compound	symmetry	method	hole mass (along c) [m_e]
Ca₂ClN	R3m	ML-r²SCAN+rVV10	18.5
FrLiZrCl6	P-31c	ML-r²SCAN+rVV10	10.6
TbLu₂O₄I	P4/mmm	ML-r2SCAN	7.5
CaAt₂F₈	I422	ML-r2SCAN	8.4
BaIn2Te4	Cccm	ML-r²SCAN+rVV10	0.82
AgCuHgZnBr₆	C2	ML-r²SCAN+rVV10	4.4
K4U3MoO12	I4/mmm	ML-r²SCAN+U	11.8
K₃CeY₂Se₆	C2/m	ML-r²SCAN+rVV10	42
Pb₂CaTi₃O₉	Fmm2	ML-r2SCAN	0.96
Sr₃Mg₂Be₄P₆	P4/nmm	ML-r2SCAN	2.16
Rb₃Mg₂SbP₄	Ibam	ML-r2SCAN	1.45
NiMnTa4O12	Cmmm	ML-r²SCAN+U	6.3